Estimated by a model fitted to DFT

Pnma ZrGe(110) on Fm-3m ScAs(100) by surrogate r2SCAN+rVV10 -> W<sub>sep</sub> 1.27 J/m²
P63/mmc Cr2AlC(0001) on P63/mmc Zr(10-11) by surrogate r2SCAN+rVV10 -> W<sub>sep</sub> 4.37 J/m²
Pb (100)/NiAl (110) interface by surrogate r2SCAN+rVV10 -> W<sub>sep</sub> 1.55 J/m²
Pm-3m VIr3(110) on Pnma ZrGe(001) by surrogate r2SCAN+rVV10 -> W<sub>sep</sub> 4.08 J/m²